Rough figures, taken from calculations and perturbed at random.

For the valence offset (film less substrate) for the monoclinic barium dititanate (10-1)/orthorhombic barium titanate (010) heterointerface, the approximate r²SCAN+rVV10 with HSE06 band edges value is about 0.12 eV.
In the case of migration of the Zr(Al)–V(Al) pair in AlN (-2 charge state), the migration barrier (in all three dimensions) from approximate DFT-r2SCAN is about 2.8 eV.
With exchange and correlation described by approximate r²SCAN+rVV10 with HSE06 band edges, the hole barrier from the lower sheet into the upper for an In2Se3-tet/MoSeTe heterobilayer (remark: this method failed a lab check: barrier for holes) is 0.30 eV.
Turning to Fm-3m YSb(100) on Fd-3m LaNi2(111), the approximate r²SCAN+rVV10 work of separation amounts to about 1.68 J/m².
For sulfur hopping between interstitial positions in rhombohedral FOY (R-3m, +2 charge state) (remark: In r2SCAN a form with the displaced host atom further from the guest, or the host further rearranged, lies up to 0.6 eV below the lowest compact form; In r2SCAN the search met a form with two or more host atoms on other elements' sites, 2.3 eV under the path's top), the approximate DFT-r2SCAN upper bound on the migration barrier (in all three dimensions) is 3.00 eV.
The value we adopt for the approximate DFT-r2SCAN lowest energy found relative to the nearest pair (charge 0, 3.64 Å apart) of a complex of substitutional calcium on the aluminum site and substitutional sulfur on the nitrogen site (Ca(Al)–S(N)) in AlN is -0.09 eV.
Approximate DFT-HSE06 | a complex of substitutional lithium on the magnesium site and substitutional nitrogen on the oxygen site (Li(Mg)–N(O)) in MgO | transition level below conduction band (0/-1) | 4.93 eV
The short answer is that the approximate r²SCAN+rVV10 with HSE06 band edges hole barrier from the lower sheet into the upper for TiNBr on MoS2 (remark: this method failed a lab check: barrier for holes) is about 0.95 eV.
Using approximate DFT-HSE06, we find that the migration barrier (along [0 0 1]) for zinc hopping between interstitial positions in α-quartz O2Si (P3_221, +2 charge state) is 0.34 eV.
